Estimated by a model fitted to DFT

ML-estimated r²SCAN+rVV10 run on NaMgF3(010) on CaCN2(01-12) finished: ideal work of separation (W_sep) = 0.9 J/m2
ML-estimated r²SCAN+rVV10 run on VIr3(100) on RbMnF3(100) (remark: this method failed a lab check: work of separation) finished: ideal work of separation (W_sep) = 1.6 J/m2
ML-estimated r²SCAN+rVV10 run on Na2S(110) on ScNiBi(100) finished: ideal work of separation (W_sep) = 1 J/m2
ML-estimated r²SCAN+rVV10 run on HfB12(100) on Ho(10-10) finished: ideal work of separation (W_sep) = 4.3 J/m2
ML-estimated r²SCAN+rVV10 run on Pd2B(010) on YAg(110) finished: ideal work of separation (W_sep) = 2.9 J/m2
ML-estimated r²SCAN+rVV10 run on V3Si(110) on Cu(111) finished: ideal work of separation (W_sep) = 3.9 J/m2
ML-estimated r²SCAN+rVV10 run on La2Hf2O7(110) on BaF2(110) finished: ideal work of separation (W_sep) = 0.7 J/m2
ML-estimated r²SCAN+rVV10 run on MoSi2(101) on CuS(0001) finished: ideal work of separation (W_sep) = 1.9 J/m2